Estimated by a model fitted to DFT

* Im-3m Na(100) on Pm-3n Mo3Si(100): ML-predicted r2SCAN+rVV10 ideal work of separation 1.49 J/m2
* hexagonal AuSn(10-10)/trigonal CaMg2As2(10-11) interface: ML-predicted r2SCAN+rVV10 (remark: this method failed a lab check: work of separation) ideal work of separation 0.86 J/m2
* hexagonal Ru(10-10)/hexagonal Na3Sb(0001) interface: ML-predicted r2SCAN+rVV10 (remark: this method failed a lab check: work of separation) ideal work of separation 1.48 J/m2
* Td-TaIrTe4(001)/tetragonal Cr5B3(112) interface: ML-predicted r2SCAN+rVV10 ideal work of separation 2.03 J/m2
* cubic TiRu(100)/tetragonal AlInP2(100) [zincblende (110)] interface: ML-predicted r2SCAN+rVV10 (remark: this method failed a lab check: work of separation) ideal work of separation 3.32 J/m2
* fluorite-type DyH2(110)/hexagonal MoC(11-20) interface: ML-predicted r2SCAN+rVV10 ideal work of separation 2.87 J/m2
* Y(0001) on C(111) (diamond structure): ML-predicted r2SCAN+rVV10 (remark: this method failed its lab check) ideal work of separation 2.31 J/m2
* Sb(0001) coating on B-terminated MgB2(10−14): ML-predicted r2SCAN+rVV10 (remark: this method has passed no lab check, and failed one on pairs that react) ideal work of separation 0.57 J/m2
* antiperovskite Ti3InN(100)/tetragonal Sr2Nb5O9(001) interface: ML-predicted r2SCAN+rVV10 ideal work of separation 3.51 J/m2
* monoclinic CuNbO3(110)/half-Heusler YPtSb(100) interface: ML-predicted r2SCAN+rVV10 ideal work of separation 1.45 J/m2
* Cmcm ZrGe2(010) on R-3 BaSnF6(10-10): ML-predicted r2SCAN+rVV10 (remark: this method failed a lab check: work of separation) ideal work of separation 1.92 J/m2
* Ibam Ti6Ge5(110) on Fm-3m Mg2Ge(111): ML-predicted r2SCAN+rVV10 (remark: this method failed a lab check: work of separation) ideal work of separation 1.3 J/m2